crystal & space group & case & theory & remark & result \\
\hline
cubic Al2Fe3Cu2Ni9C2 & F-43m & - & ML-r2SCAN, quasi-harmonic to first order & - & r²SCAN orientation-averaged coefficient of linear thermal expansion at 300 K 11.2 10⁻⁶/K \\
amorphous SiO2/HfO2 with an oxide layer of 75% Al and 25% Te & - & - & ML-r2SCAN meta-GGA & a learned potential made the glass; this method failed a lab check; the HfO2 is largely crystalline & threshold voltage shift ΔV_th -0.069 V \\
La2MnGa3Cu2O11 & Cc & at 300 K & ML-r2SCAN meta-GGA & - & lattice thermal conductivity κ_pure of isotopically pure material 2.18 W/(m K) \\
SbMoS4 in bilayer form & - & - & ML-r2SCAN+rVV10 & this method failed a lab check & W_sep 0.319 J m-2 \\
amorphous Ta52Se28Y20 oxynitride with 40% N & - & - & ML-r2SCAN meta-GGA & a learned potential made the glass & energy of formation -2.04 eV atom⁻¹ \\
AlGaN2 (100) [Pmc21] [wurtzite (11-20)] grown on AlAs (110) [F-43m] & - & - & ML-r2SCAN+rVV10 with HSE06 band edges & - & E_v(AlGaN2) - E_v(AlAs) -1.52 eV \\
junction between ZnCdSe (Zn fraction 0.375) and AlGaSb (Al fraction 0.8125) (substrate: GaSb(001)) & - & - & ML-HSE06 with spin–orbit coupling & this method failed a lab check & E_v(Zn0.375Cd0.625Se) - E_v(Al0.8125Ga0.1875Sb) -1.12 eV \\
InGaAs2 channel with an amorphous Ti0.7Si0.3O2 dielectric & - & - & ML-r2SCAN with hybrid band edges & a learned potential made the glass; this method failed a lab check & conduction band discontinuity (barrier for electrons) 1.94 eV \\
orthorhombic CaMg3SiN4 & Fmm2 & - & ML-r2SCAN meta-GGA & - & static ε_r 13.7 \\
trigonal MnAlSi & P3212 & Mn on the Si site (Mn_{Si}) & ML-r2SCAN with HSE06 band edges & further charges may be stable & acceptor ionization energy (0/−) 0.72 eV \\
monoclinic ZrO2 & P21/c & Y atom occupying a Zr lattice site (Y_{Zr}) & ML-r2SCAN with HSE06 band edges & further charges may be stable & E(+/0) - E_VBM 0.45 eV \\
tetragonal La2Zn2Cu4SiSb & P4mm & - & ML-r2SCAN meta-GGA & - & bare plasma frequency ω_pl 4.13 eV \\
Ge8P14S21Se57 glass & - & - & ML-r2SCAN+rVV10 & a learned potential made the glass & formation energy E_f -0.04 eV atom⁻¹ \\
Sr2TiO4 & P4122 & La on Sr's site & ML-r2SCAN with HSE06 band edges & further charges may be stable & E(+/0) - E_VBM 3.91 eV \\
monoclinic Sr2GaMoO5N(010) surface & Cc & from the bulk band edges & ML-HSE06 hybrid DFT & - & VBM depth below vacuum 6.91 eV \\
monoclinic CaSO4(010) surface & P2/c & from the bulk band edges & ML-r2SCAN meta-GGA & - & VBM depth below vacuum 7.87 eV \\